Estimates, from a fitted model

Table. ML-estimated a-axis length [Å].
Ga12PtSe4 (gallium platinum selenide) (Im-3m) 8.45
Eu2Au5F21 (P41212) 8.15
NdSiAu (P63mc) 4.318
BiFe0.57Sc0.43O3 (bismuth iron scandium oxide) (R3c) 5.718
B2CaCo2O (I4/mmm) 4.018
intermetallic In0.94Pb0.06 (I4/mmm) 7.30
P2GeN4 (Fd-3m) 9.46
Ca0.95Sr0.05Rh2Si2 (calcium strontium rhodium silicide) (I4/mmm) 4.114